Approximate values: calculated results with some random noise added.

The approximate r²SCAN data give the activation energy of diffusion for V(Ir)-mediated Mo(Ir) diffusion in Ir as 4.7 eV.
The table lists the approximate r²SCAN activation energy of diffusion for V(Au)-mediated Ag(Au) diffusion in Au as about 0.77 eV.
For the activation energy of diffusion for Ni migration by the vacancy mechanism in Pt (Fm-3m, fcc, on Pt's site, paired with a vacancy of Pt), the approximate r²SCAN value is about 0.94 eV.
Within approximate r²SCAN, the activation energy of diffusion for Pd migration by the vacancy mechanism in Cu (Fm-3m, fcc, on Cu's site, paired with a vacancy of Cu) comes to 1.7 eV.
Approximate r²SCAN | V(Rh)-mediated Ge(Rh) diffusion in Rh | activation energy of diffusion | 3.2 eV
Approximate r²SCAN activation energy of diffusion for V(Ir)-mediated Ta(Ir) diffusion in Ir: about 4.36 eV.
The short answer is that the approximate r²SCAN activation energy of diffusion for Zn migration by the vacancy mechanism in Ta (Im-3m, bcc, on Ta's site, paired with a vacancy of Ta) is about 3.5 eV.
Density functional theory with approximate r²SCAN puts the activation energy of diffusion for V(Pt)-mediated Nb(Pt) diffusion in Pt (remark: The lowest form has the vacancy as far from the guest as the definition allows, so they may repel, and be kept together only by the definition) at about 2.81 eV.
For the activation energy of diffusion of Mn migration by the vacancy mechanism in Pt (Fm-3m, fcc, on Pt's site, paired with a vacancy of Pt) (remark: In r2SCAN the guest polarises the host, so that the supercell has 16 Bohr magnetons at the lowest form, and 8 at the saddle), approximate r²SCAN yields 2.1 eV.
The table lists the approximate r²SCAN activation energy of diffusion for V(Ta)-mediated Nb(Ta) diffusion in bcc Ta as 4.25 eV.
For the activation energy of diffusion for V(Co)-mediated Ag(Co) diffusion in hcp Co, the approximate r²SCAN value is 2.59 eV.
For reference, the approximate r²SCAN activation energy of diffusion for V(Ta)-mediated Re(Ta) diffusion in bcc Ta is 5.17 eV.
As for V(Rh)-mediated Ru(Rh) diffusion in Rh, the activation energy of diffusion with approximate r²SCAN comes out at 3.8 eV.
The short answer is that the approximate r²SCAN activation energy of diffusion for V(Co)-mediated Cu(Co) diffusion in hcp Co is 2.76 eV.
Q: What is the approximate r²SCAN activation energy of diffusion for V(Al)-mediated In(Al) diffusion in Al? A: about 1.0 eV.
